The following values are all machine-learning estimates of the named functional's results, rather than calculations or measurements. Some random noise has been added.

The table lists the ML-predicted r2SCAN+rVV10 work of separation after relaxation for the copper(111)/yttrium fluoride (010) (β-YF3 structure) interface with 1/3 ML of B (remark: this method failed a lab check: a work of adhesion's change between two substrates) as 0.5 J/m2.
For the relaxed film-substrate work of separation for the osmium(0001)/ZrO2-ended barium zirconate (001) (cubic perovskite structure) interface after the addition of a sheet density of 5.7e14 Ti atoms per cm² (remark: not checked against measurements), the ML-predicted DFT-r2SCAN value is 2.5 J/m2.
Our ML-predicted r2SCAN+rVV10 estimate of the interfacial work of separation for the indium(101)/titanium nitride (110) (rock salt structure) junction incorporating 11.9 atoms of O per square nanometre (remark: this method has passed no lab check, and failed one on pairs that react) is 1.3 J/m2.
For the interface between bismuth(0001) and molybdenum disilicide (110) (molybdenum disilicide structure) containing Cl at a coverage of 0.86 ML (remark: not checked against measurements), we find the ML-predicted DFT-r2SCAN work of separation (relaxed separated slabs minus the joined interface, per unit area, with the impurity on its preferred side) to be 0.41 J/m2.
As for palladium(111) bonded to niobium nitride (001) (rock salt structure) with O at a coverage of 1/2 ML in between (remark: not checked against measurements), the relaxed work of separation (impurity left on the energetically preferred surface) with ML-predicted DFT-r2SCAN comes out at 0.7 J/m2.
Density functional theory with ML-predicted r2SCAN+rVV10 puts the interfacial work of separation (both surfaces relaxed, impurity retained by the one that binds it more strongly) for an overlayer of magnesium(0001) on niobium carbide (001) (rock salt structure) with Mn at 1.17 monolayer coverage at the buried interface (remark: this method has passed no lab check, and failed one on pairs that react) at 3.0 J/m2.
[ML-predicted r2SCAN+rVV10] The relaxed adhesion energy (work per area to split the interface, minimized over which surface keeps the impurity) for chromium(110) deposited over 3.0 atoms/nm² of H on calcium fluoride (111) (fluorite structure) (remark: this method failed a lab check: a work of adhesion's change between two substrates) is 0.4 J/m2.
ML-predicted DFT-r2SCAN predicts the relaxed interfacial work of separation for the nickel(001)/TiO2-ended strontium titanate (001) (cubic perovskite structure) stack with a sheet density of 6.6e14 F atoms per cm² between the layers (remark: not checked against measurements) to be 0.6 J/m2.
Q: What is the ML-predicted DFT-r2SCAN relaxed film-substrate work of separation for an overlayer of tin(100) on tantalum nitride (10-11) (ε-TaN structure) with S at an areal density of 6.3 nm^-2 at the buried interface (remark: not checked against measurements)? A: about 0.1 J/m2.
